# Properties predicted by machine learning for materials that may not exist

crystal; symmetry; functional; strongest infrared line [cm-1]
BaMg₃O₁₄Ra₄Te₂; Fm-3m; ML-r2SCAN; 357
Nb₂O₁₃S₄; Pc; ML-r2SCAN; 816
CsF₅Pb₂; Imma; ML-r2SCAN and HSE06; 154
BaBAlO4; P4bm; ML-r2SCAN; 927
As₂HO₁₀Sc₅; C2/m; ML-r2SCAN; 446
potassium aluminum hydride; P4/nmm; ML-r2SCAN; 1155
Ba4CaSnO7; Pmmm; ML-r2SCAN; 272
Fe₂LiO₈Tl₃; P-3m1; ML-r2SCAN; 561
CaF₇P; P-1; ML-r2SCAN; 793
MgMoO₆Ra₂; Fm-3m; ML-r2SCAN; 272
HgMg₂S₂Se; Cmc2₁; ML-r2SCAN+rVV10 and r2SCAN; 318
GaLaMnS₅; Pbam; ML-r2SCAN+U and HSE06; 259
Ag₂Po₂Se₂SiSr; C2; ML-r2SCAN; 406
CeO₈Si₃; P1; ML-r2SCAN; 973
Cs3GaP2; P21/c; ML-r2SCAN+rVV10 and r2SCAN; 350
Gd9Dy3Al4O24; C2/m; ML-r2SCAN; 375